Neural-network predictions:

We ran ML-DFT-r2SCAN on Na₂Au₂Se₃SO₁₆ (P1) and found that its hole effective mass mp* is 9.9 m₀.